film of Os(0001) on ZrO2(100) (polar orthorhombic hafnia structure) | ML-r²SCAN+rVV10 (remark: this method failed a lab check) | W_sep 1.77 J/m2